A fitted model's guesses for known or invented materials.

Task: estimate the ML-r2SCAN+rVV10 result for V_Te (q = 0) in Ga1 In1 Li2 Te4 in I4̄ (Te-rich).
Answer: defect formation energy 2.30 eV

Task: estimate the ML-r²SCAN result for a neutral Cr vacancy in CrCuHg3Rh3O8 in Imm2 (Cr-rich).
Answer: defect formation energy 5.99 eV